Estimates, from a fitted model

Each compound, then its ML-estimated Hill shear modulus [GPa]
scandium strontium aluminum oxide (Sc$_{2}$SrAl$_{2}$O$_{7}$) | 90
Al-Mo compound AlMo$_{2}$ | 110
strontium tantalum rhenium oxide (Sr$_{3}$Ta$_{2}$ReO$_{10}$) | 75